Estimates for ideal, clean interfaces

Compound; Theory; Remark; Ideal work of separation [J/m^2]
cubic Rb₂O(110) with a hexagonal TaSi₂(101̄0) overlayer; estimated r²SCAN+rVV10; this method failed a lab check: work of separation; 2.5
cubic LiI(111) with a face-centered cubic Au(100) overlayer; estimated r²SCAN+rVV10; this method failed a lab check: work of separation; 0.6
D03 Fe₃Si(100) with a cubic LaRu₂(111) overlayer; estimated r²SCAN+rVV10; -; 3.1
orthorhombic SrZrO₃(010) with a rhombohedral Ni₃Se₂(101̄1) overlayer; estimated r²SCAN+rVV10; this method failed a lab check: work of separation; 1
trigonal SiO₂(101̄0) with a tetragonal KAgO(101) overlayer; estimated r²SCAN+rVV10; -; 1.9
α-GaF₃(101̄4) with a SiO₂(001) [P4₁2₁2] overlayer; estimated r²SCAN+rVV10; -; 2
trigonal ThCu₂P₂(101̄1) with a hexagonal ZnO(112̄0) overlayer; estimated r²SCAN+rVV10; -; 1.5
P63/mcm Ti5Si3(10-10) on Pm-3m Po(100); estimated r²SCAN+rVV10; -; 2.5
Pd(001) on PdCoO2(01−11) (delafossite structure); estimated r²SCAN+rVV10; this method has passed no lab check, and failed one on pairs that react; 2.1
Pnma IrGe(101) on I4/mmm Sr4As2O(001); estimated r²SCAN+rVV10; this method failed a lab check: work of separation; 1.2
orthorhombic CaZrO₃(100) with a tetragonal BaSrTi₂O₆(100) [perovskite (110)] overlayer; estimated r²SCAN+rVV10; -; 2.7
Fm-3m Au(111) on P-3m1 CaCd2As2(0001); estimated r²SCAN+rVV10; this method failed a lab check: work of separation; 1.3
Li(110)/orthorhombic perovskite-structured CaSnO₃(001); estimated r²SCAN+rVV10; this method failed a lab check: a work of adhesion's change between two substrates; 3.1
orthorhombic Mo₂C(111) with a B2 LiTl(100) overlayer; estimated r²SCAN+rVV10; -; 2.5
I4/mmm Ba2ZrO4(001) on R-3m B6P(0001); estimated r²SCAN+rVV10; -; 1.2
α-Tl(0001) with a cubic PrB₆(111) overlayer; estimated r²SCAN+rVV10; -; 0.9